Machine-learning estimates, not calculations

[surrogate r2SCAN+rVV10] rhombohedral Ni3Se2 (01-12)/tetragonal CuInS2 (101) interface (remark: this method failed a lab check: work of separation): work of separation per unit area = 0.73 J/m^2
[surrogate r2SCAN+rVV10] cubic Nb3Ge (111)/cubic Ta (111) interface: work of separation per unit area = 4.4 J/m^2
[surrogate r2SCAN+rVV10] Fm-3m YSb(100) on R-3m CuRhO2(01-12) (remark: this method failed a lab check: work of separation): work of separation per unit area = 1.8 J/m^2
[surrogate r2SCAN+rVV10] tetragonal Ba3TiS5 (001)/rhombohedral CuGaO2 (01-12) interface: work of separation per unit area = 0.95 J/m^2
[surrogate r2SCAN+rVV10] R32 Ni3S2(01-12) on Pm-3m ZrRu(111): work of separation per unit area = 3.66 J/m^2
[surrogate r2SCAN+rVV10] Pd (111)/Li2O (110) (remark: this method failed a lab check: a work of adhesion's change between two substrates): interface separation energy = 1.39 J/m^2
[surrogate r2SCAN+rVV10] Pm-3m SmRh(100) on I4/mmm Hf3Te2(001): work of separation per unit area = 1.51 J/m^2
[surrogate r2SCAN+rVV10] cubic VTc (110)/orthorhombic TiSi (110) interface: work of separation per unit area = 4.27 J/m^2
[surrogate r2SCAN+rVV10] Fdd2 Ag2O3(010) on R-3m Ba3Nb2O8(0001): work of separation per unit area = 1.23 J/m^2
[surrogate r2SCAN+rVV10] Pmmn Cu3Al(100) on Pnma YCrO3(110) (remark: this method failed a lab check: work of separation): work of separation per unit area = 1.39 J/m^2
[surrogate r2SCAN+rVV10] tetragonal Ta5Si3 (101)/cubic ZrIr3 (111) interface: work of separation per unit area = 4.88 J/m^2
[surrogate r2SCAN+rVV10] cubic PdSb2 (110)/cubic Li2Te (110) interface (remark: this method failed a lab check: work of separation): work of separation per unit area = 0.77 J/m^2
[surrogate r2SCAN+rVV10] tetragonal ZnF2 (110)/monoclinic Y2GeO5 (10-1) interface: work of separation per unit area = 1.28 J/m^2
[surrogate r2SCAN+rVV10] orthorhombic Sb2Se3 (101)/cubic AlP (110) interface: work of separation per unit area = 0.88 J/m^2
[surrogate r2SCAN+rVV10] tetragonal Ti5Se4 (110)/tetragonal TaBO4 (110) interface (remark: this method failed a lab check: work of separation): work of separation per unit area = 0.78 J/m^2
[surrogate r2SCAN+rVV10] trigonal ZrTe2 (0001)/cubic BeS (110) interface (remark: this method failed a lab check: work of separation): work of separation per unit area = 0.25 J/m^2
[surrogate r2SCAN+rVV10] trigonal IrGe4 (0001)/monoclinic SrBiO3 (011) interface (remark: this method failed a lab check: work of separation): work of separation per unit area = 1.58 J/m^2
[surrogate r2SCAN+rVV10] tetragonal NbGa3 (001)/cubic Y2C3 (100) interface: work of separation per unit area = 2.08 J/m^2
[surrogate r2SCAN+rVV10] monoclinic TaTe2 (20-1)/monoclinic La2SiO5 (10-1) interface (remark: this method failed a lab check: work of separation): work of separation per unit area = 0.45 J/m^2
[surrogate r2SCAN+rVV10] orthorhombic ScSi (010)/hexagonal CuS (0001) interface: work of separation per unit area = 2.43 J/m^2
[surrogate r2SCAN+rVV10] tetragonal TaAs (001)/cubic OsSi (100) interface (remark: this method failed a lab check: work of separation): work of separation per unit area = 5.64 J/m^2
[surrogate r2SCAN+rVV10] Na(110) on Ta2Si(101) (CuAl2 structure) (remark: this method has passed no lab check, and failed one on pairs that react): interface separation energy = 1.21 J/m^2
[surrogate r2SCAN+rVV10] Pm-3n Nb3Ge(100) on Pm-3m VRh3(110): work of separation per unit area = 5.41 J/m^2
[surrogate r2SCAN+rVV10] Pnma Cr3C(010) on P-6m2 TaN(11-20): work of separation per unit area = 4.96 J/m^2